Approximate values from a learned model for known or invented materials.

Calculations on Im-3m V(110) on R3m Ga3PO7(11-20) with ML-r2SCAN+rVV10 with HSE06 band edges (remark: this method failed a lab check) yield an electron Schottky barrier of 0.77 eV. With ML-r2SCAN+rVV10 with HSE06 band edges, we obtain for Pnma IrGe(001) on P21/c BaTa2O6(010) (remark: this method failed a lab check) an electron Schottky barrier of 0.59 eV. Calculations on Pnma PtGe(001) on F-43m Li2AgSb(110) with ML-r2SCAN+rVV10 with HSE06 band edges (remark: this method failed a lab check) yield an electron Schottky barrier of 0.97 eV. Calculations on P6/mmm TaB2(10-11) on R3m InGaZnO4(11-20) with ML-r2SCAN+rVV10 with HSE06 band edges (remark: this method failed a lab check) yield an electron Schottky barrier of 0.03 eV. With ML-r2SCAN+rVV10 with HSE06 band edges, we obtain for a MAX-phase Ti2AlN(0001)/rhombohedral BaSnF6(11-20) Schottky contact (remark: this method failed a lab check) an electron Schottky barrier of 0.65 eV. Calculations on a fcc Pt(111)/cubic CeO2(111) Schottky contact, fit 3 with ML-r2SCAN+rVV10 with HSE06 band edges (remark: this method failed a lab check) yield an electron Schottky barrier of 0.89 eV. With ML-r2SCAN+rVV10 with HSE06 band edges, we obtain for a tetragonal Fe2B(001)/hexagonal Si3N4(10-10) Schottky contact (remark: this method failed a lab check) an electron Schottky barrier of 3.51 eV. With ML-r2SCAN+rVV10 with HSE06 band edges, we obtain for Fm-3m Ag(110) on Fm-3m AgBr(100) (remark: this method failed a lab check) an electron Schottky barrier of 0.87 eV. With ML-r2SCAN+rVV10 with HSE06 band edges, we obtain for Fm-3m Au(111) on I4/mmm Ca4As2O(001) (remark: this method failed a lab check) an electron Schottky barrier of 0.90 eV. With ML-r2SCAN+rVV10 with HSE06 band edges, we obtain for a δ-Ni2Si(101)/zinc-blende InN(100) Schottky contact, fit 3 (remark: this method failed a lab check) an electron Schottky barrier of -0.61 eV. With ML-r2SCAN+rVV10 with HSE06 band edges, we obtain for a fcc Au(111)/fluorite-type RaF2(111) Schottky contact (remark: this method failed a lab check) an electron Schottky barrier of 4.08 eV. With ML-r2SCAN+rVV10 with HSE06 band edges, we obtain for Fm-3m TiC(100) on Fd-3m C(100), fit 4 (remark: this method failed a lab check) an electron Schottky barrier of 4.29 eV. Calculations on a cubic TaIr3(100)/rhombohedral BiFeO3(11-20) Schottky contact with ML-r2SCAN+rVV10 with HSE06 band edges (remark: this method failed a lab check) yield an electron Schottky barrier of 1.29 eV. Calculations on an α-Pa(101)/tetragonal Ba2ZnN2(001) Schottky contact with ML-r2SCAN+rVV10 with HSE06 band edges (remark: this method failed a lab check) yield an electron Schottky barrier of 0.20 eV. Calculations on a 1T-PtTe2(0001)/tetragonal SnO2(110) Schottky contact with ML-r2SCAN+rVV10 with HSE06 band edges (remark: this method failed a lab check) yield an electron Schottky barrier of -0.32 eV. Calculations on an orthorhombic W2C(101)/orthorhombic Sb2Se3(100) Schottky contact with ML-r2SCAN+rVV10 with HSE06 band edges (remark: this method failed a lab check) yield an electron Schottky barrier of 0.68 eV. Calculations on an AlB2-type YSi2(10-10)/tetragonal ZrO2(101) Schottky contact, fit 3 with ML-r2SCAN+rVV10 with HSE06 band edges (remark: this method failed a lab check) yield an electron Schottky barrier of 1.42 eV. Calculations on a rhombohedral Pt3Te4(0001)/cubic InP(110) Schottky contact with ML-r2SCAN+rVV10 with HSE06 band edges (remark: this method failed a lab check) yield an electron Schottky barrier of 0.55 eV. With ML-r2SCAN+rVV10 with HSE06 band edges, we obtain for a hexagonal SrPd5(10-10)/cubic CdF2(110) Schottky contact, fit 2 (remark: this method failed a lab check) an electron Schottky barrier of 0.20 eV. Calculations on Fd-3m MgCu2(100) on Pnma CaZrO3(010) with ML-r2SCAN+rVV10 with HSE06 band edges (remark: this method failed a lab check) yield an electron Schottky barrier of 1.40 eV. With ML-r2SCAN+rVV10 with HSE06 band edges, we obtain for a hexagonal WN(0001)/β-Ag2MoO4(111) Schottky contact (remark: this method failed a lab check) an electron Schottky barrier of 1.52 eV. With ML-r2SCAN+rVV10 with HSE06 band edges, we obtain for P63/mmc Hf2S(10-10) on R-3c LaAlO3(10-14) (remark: this method failed a lab check) an electron Schottky barrier of 0.82 eV. With ML-r2SCAN+rVV10 with HSE06 band edges, we obtain for an orthorhombic ZrSi(111)/orthorhombic La2TiO5(100) Schottky contact (remark: this method failed a lab check) an electron Schottky barrier of 1.11 eV. Calculations on a fcc Pd(111)/ferroelectric orthorhombic HfO2(100) Schottky contact with ML-r2SCAN+rVV10 with HSE06 band edges (remark: this method failed a lab check) yield an electron Schottky barrier of 2.41 eV.